Neural-network predictions for known or invented materials (not first-principles results)

| Formula | Space group | Functional | Abbe coefficient |
|---|---|---|---|
| Sr5H11CdN3O3 | P-1 | ML-r2SCAN+rVV10 shifted to the HSE06 gap | 28 |
| Li4AuVTe2O12 | P1 | ML-r2SCAN+U shifted to the HSE06 gap | 17 |
| GdPS4 | Cmc21 | ML-r2SCAN shifted to the HSE06 gap | 16 |
| RbAlAg2O5 (rubidium aluminum silver oxide) | P2_1 | ML-r2SCAN shifted to the HSE06 gap | 7 |
| K3VCl7 (potassium vanadium chloride) | Cm | ML-r2SCAN+rVV10 shifted to the HSE06 gap | 9 |
| C9H9Br2CuN2 | P6_4 | ML-r2SCAN+rVV10 shifted to the HSE06 gap | 11 |
| C16H16CdN2O8S2 | P-1 | ML-r2SCAN+rVV10 shifted to the HSE06 gap | 18 |
| Mg2RhTaO6 | P21/c | ML-r2SCAN shifted to the HSE06 gap | 17 |
| ZnBeGe2Se6 | Ibam | ML-r2SCAN shifted to the HSE06 gap | 8 |
| KInW2O8 | P-3m1 | ML-r2SCAN shifted to the HSE06 gap | 41 |
| Eu2Cr3O12 (europium chromium oxide) | P2_1 | ML-r2SCAN shifted to the HSE06 gap | 13 |
| RaCa7W7MoO32 | C2 | ML-r2SCAN shifted to the HSE06 gap | 31 |